Surrogate-model predictions

Formula, Functional, Remark, Work of separation per unit area [J/m2]
trigonal Ge2As2Te5(0001) with a hexagonal Cr2AlC(0001) overlayer, ML-predicted r²SCAN+rVV10, this method failed a lab check: work of separation, 2.26
orthorhombic GdAlO3(001) with a CsCl-type HoHg(110) overlayer, ML-predicted r²SCAN+rVV10, this method failed a lab check: work of separation, 2.05
cubic InSb(100) with a rock-salt PaAs(100) overlayer, ML-predicted r²SCAN+rVV10, this method failed a lab check: work of separation, 1.03
orthorhombic Ag2BaSnS4(001) with a hexagonal LiO(10-12) overlayer, ML-predicted r²SCAN+rVV10, -, 0.52
rhombohedral FeBO3(10-11) with a trigonal Ti6O(10-10) overlayer, ML-predicted r²SCAN+rVV10, this method failed a lab check: work of separation, 3.24
cubic CsPbCl3(100) with a rhombohedral LaCuO3(01-12) overlayer, ML-predicted r²SCAN+rVV10, this method failed a lab check: work of separation, 1.07
1:2 ordered perovskite Ba3MgNb2O9(01-11) with a body-centered tetragonal In(101) overlayer, ML-predicted r²SCAN+rVV10, this method failed a lab check: work of separation, 0.75
P42/mnm FeF2(110) on F-43m BP(100), ML-predicted r²SCAN+rVV10, -, 1.18